Machine-learning estimates, not calculations

1. Nb<sub>3</sub>Al<sub>2</sub>C (110) (P4<sub>1</sub>32) on a Lu<sub>2</sub>Ti<sub>2</sub>O<sub>7</sub> (110) (Fd-3m) substrate: ML-predicted r2SCAN+rVV10 (remark: this method failed a lab check: work of separation) work of separation per unit area 1.84 J/m^2
2. RuB<sub>2</sub> (110) (Pmmn) on a CuScO<sub>2</sub> (11-22) (P6<sub>3</sub>/mmc) substrate: ML-predicted r2SCAN+rVV10 (remark: this method failed a lab check: work of separation) work of separation per unit area 2.34 J/m^2
3. Pt (110) (Fm-3m) on a SrO (100) (Fm-3m) substrate: ML-predicted r2SCAN+rVV10 (remark: this method failed a lab check: work of separation) work of separation per unit area 1.39 J/m^2
4. ScPt (110) (Pm-3m) on a RbLuS<sub>2</sub> (0001) (R-3m) substrate: ML-predicted r2SCAN+rVV10 (remark: this method failed a lab check: work of separation) work of separation per unit area 0.29 J/m^2